{"formula": "Cu3Pd5RhAu", "sg": "No. 65", "xc": "ML-r2SCAN meta-GGA", "shear modulus [GPa]": 54}